Estimates for ideal, clean interfaces

{"compound": "HfIr₃(100) [Pm3̄m]/neodymium oxytelluride (103) [I4/mmm] junction", "method": "ML-estimated r2SCAN+rVV10", "remark": "this method failed a lab check: work of separation", "work of separation [J/m²]": 2.2}
{"compound": "dicobalt boride (101) [I4/mcm]/zirconium monogermanide (001) [Pnma] junction", "method": "ML-estimated r2SCAN+rVV10", "work of separation [J/m²]": 3.1}
{"compound": "yttrium hexaboride (111) [Pm3̄m]/hafnium(0001) [P6₃/mmc] junction", "method": "ML-estimated r2SCAN+rVV10", "work of separation [J/m²]": 3.8}
{"compound": "NdCd(111) [Pm3̄m]/indium antimonide (100) [F4̄3m] junction", "method": "ML-estimated r2SCAN+rVV10", "remark": "this method failed a lab check: work of separation", "work of separation [J/m²]": 2}
{"compound": "Ir₃Si(101) [I4/mcm]/lanthanum aluminate (110) [Pm3̄m] junction", "method": "ML-estimated r2SCAN+rVV10", "remark": "this method failed a lab check: work of separation", "work of separation [J/m²]": 1.6}
{"compound": "Ba₂Nb₅O₉(001) [P4/mmm]/Nb₃Au(100) [Pm3̄n] junction", "method": "ML-estimated r2SCAN+rVV10", "work of separation [J/m²]": 2.1}
{"compound": "KNdS₂(101̄4) [R3̄m]/sodium telluride (110) [Fm3̄m] junction", "method": "ML-estimated r2SCAN+rVV10", "work of separation [J/m²]": 0.4}
{"compound": "I4/mmm NbGa3(001) on F-43m ZnTe(110)", "method": "ML-estimated r2SCAN+rVV10", "remark": "this method failed a lab check: work of separation", "work of separation [J/m²]": 1}